Estimates, from a fitted model

props['CePo']['ML-estimated formation enthalpy'] = '-1.38 eV/atom'